Estimates, from a fitted model

ML-estimated formation enthalpy [eV/at.]
Bi<sub>4</sub>Ni<sub>2</sub>Mn<sub>2</sub>S<sub>11</sub>, -0.50
Pr<sub>3</sub>BrO<sub>4</sub>, -3.6
CaMoGe<sub>2</sub>O<sub>6</sub> (C2/c), -2.2
RbGe<sub>3</sub>, -0.16
In<sub>2</sub>Na<sub>4</sub>Si<sub>8</sub>Se<sub>21</sub>, -0.75
Ba5Ga6Hg, -0.48
Sr<sub>3</sub>Te<sub>2</sub>Se, -2.1
ScAg6Sb3, -0.21
Rb4MnBr6, -1.8
Y<sub>1.6</sub>Nb<sub>2.4</sub>O<sub>6.91</sub>, -3.3
rock salt RuN, 0.11
LuLiCs<sub>2</sub>Cl<sub>6</sub>, -2.5
V<sub>4</sub>S<sub>9</sub>, -0.9
CuH<sub>4</sub>Br<sub>2</sub>O<sub>2</sub>, -0.9
Rh<sub>17</sub>Si<sub>4</sub> (F-43m), -0.35
Sn<sub>2</sub>Ce, -0.68
NdMg<sub>0.01</sub>Co<sub>0.99</sub>O<sub>2.985</sub>, -2.6
HgAs<sub>2</sub>, 0.02
Zr<sub>3</sub>P<sub>4</sub> (I-43d), -1.3
O<sub>10</sub>Lu<sub>8</sub>, -3.7
BiLiS<sub>6</sub>, -0.42
AgH<sub>2</sub>N, 0.08
Mo<sub>9</sub>Zn<sub>7</sub>O<sub>28</sub>, -1.9
Al<sub>3</sub>K<sub>3</sub>H<sub>8</sub>O<sub>10</sub>, -2.0
HgCs<sub>4</sub>Sb<sub>2</sub>Cl<sub>12</sub>, -1.5
CaCl2O4F8, -1.4
Se<sub>6</sub>Cl<sub>4</sub>O<sub>2</sub>, -0.36
Co<sub>1.64</sub>Ga<sub>1.36</sub>Se<sub>4</sub>, -0.56
Cd<sub>3</sub>Ge<sub>3</sub>B<sub>2</sub>O<sub>12</sub>, -2.0
H4RuO4, -1.0
LiGeN, -0.41
MnMgAs<sub>3</sub>, -0.38